{"compound": "La6Zn2GaPt6", "space_group": "No. 113", "method": "ML-DFT-r2SCAN", "interband ε2 (3 eV)": 11.2}
{"compound": "RhGa4Al", "space_group": "No. 140", "method": "ML-DFT-r2SCAN", "interband ε2 (3 eV)": 22.8}
{"compound": "Pd2Ti3Ir", "space_group": "P63/mmc", "method": "ML-DFT-r2SCAN", "interband ε2 (3 eV)": 16.9}
{"compound": "Hf6Mg7", "space_group": "R-3m", "method": "ML-DFT-r2SCAN", "interband ε2 (3 eV)": 12.1}
{"compound": "AgIn4Ga2", "space_group": "No. 9", "method": "ML-DFT-r2SCAN", "interband ε2 (3 eV)": 8.8}
{"compound": "PdLiCuFe", "space_group": "No. 216", "method": "ML-DFT-r2SCAN", "interband ε2 (3 eV)": 9.3}
{"compound": "Sr3Y2Pd3", "space_group": "Immm", "method": "ML-DFT-r2SCAN", "interband ε2 (3 eV)": 5.68}
{"compound": "LaCa2Mg9", "space_group": "R-3m", "method": "ML-DFT-r2SCAN", "interband ε2 (3 eV)": 7.51}